Properties predicted by machine learning for real and hypothetical materials (not simulated directly)

* non-crystalline Si-Y-Al-O (cation ratio Si:Y:Al = 64:30:6): ML-r2SCAN (remark: a learned potential made the glass) energy of formation -3.19 eV/atom
* O2 Zr1 (space group No. 61), O vacancy (V(O)) diffusion, ion charge: -2, path: the easiest: ML-HSE06 on a learned potential's paths diffusion energy barrier 0.71 eV
* Er3 I1 O4 (space group No. 123): ML-r2SCAN shear modulus of elasticity 34.7 GPa
* MgInRhPt (space group F-43m): ML-r2SCAN Drude plasma frequency 5.70 eV